Machine-learning estimates for possibly hypothetical materials.

[ML-DFT-r2SCAN] Ba2NiPd3Rh4 in Cm, no. 8: cohesive energy = 4.44 eV/atom
[ML-DFT-r2SCAN] Ac6Ge2VO6 in Fm-3m: cohesive energy = 5.99 eV/atom
[ML-DFT-r2SCAN] Sn4Ti5Al in P4/mmm, no. 123: cohesive energy = 4.29 eV/atom
[ML-DFT-r2SCAN] ZrZn15Co12Ru in P2/m, no. 10: cohesive energy = 3.20 eV/atom
[ML-r2SCAN+rVV10] TiAuIn in Pm, no. 6: cohesive energy = 4.18 eV/atom
[ML-r2SCAN+rVV10] Ba5Cd2Tm4O2 in C2/m, no. 12: cohesive energy = 3.99 eV/atom
[ML-DFT-r2SCAN] TiMgIrCu in Pmmm, no. 47: cohesive energy = 4.81 eV/atom
[ML-DFT-r2SCAN] K2SbOF5 in I4mm, no. 107: cohesive energy = 3.92 eV/atom